| Crystal | Space group | Method | Estimated bandgap [eV] |
|---|---|---|---|
| Fe4Mo4Co | I4/mmm | ML-DFT (r2SCAN) | 0.00 |